Neural-network predictions for known or invented materials (not simulated directly).

ML-HSE06+SOC predicts that Si0.6875Ge0.1875Sn0.125/Si0.9375Ge0.03125Sn0.03125 on InP(001) (remark: this method failed a lab check) has a VBO (first layer relative to the second layer) of 0.12 eV.
ML-HSE06+SOC predicts that GaAs/Hg0.3125Zn0.6875Se on GaAs0.9375P0.0625(001) (remark: this method failed a lab check) has a VBO (first layer relative to the second layer) of 0.46 eV.
ML-HSE06+SOC predicts that the GaAsSb (Sb fraction 0.4375)/InGaP (In fraction 0.9375) interface (substrate: GaAs0.5Sb0.5(001)) (remark: this method failed a lab check) has a VBO (first layer relative to the second layer) of 0.76 eV.
ML-HSE06+SOC predicts that the Al0.5Ga0.5As0.9375P0.0625/AlAs interface (substrate: ZnSe0.9375Te0.0625(001)) (remark: this method failed a lab check) has a VBO (first layer relative to the second layer) of 0.28 eV.
ML-HSE06+SOC gives the AlN/In0.1875Al0.25Ga0.5625N interface (substrate: GaN(0001)) (remark: this method failed a lab check) a VBO (first layer relative to the second layer) of -0.56 eV.
ML-HSE06+SOC gives the In0.1875Al0.8125As0.3125P0.6875/InAlP (In fraction 0.6875) interface (substrate: GaAs0.5P0.5(110)) (remark: this method failed a lab check) a VBO (first layer relative to the second layer) of -0.26 eV.
ML-HSE06+SOC predicts that In0.25Al0.3125Ga0.4375N/Al0.4375Ga0.5625N on Al0.1875Ga0.8125N(10−10) (remark: this method failed a lab check) has a VBO (first layer relative to the second layer) of 0.33 eV.
ML-HSE06+SOC gives InAs0.9375Sb0.0625/InP on InAs0.9375Sb0.0625(001) (remark: this method failed a lab check) a VBO (first layer relative to the second layer) of 0.29 eV.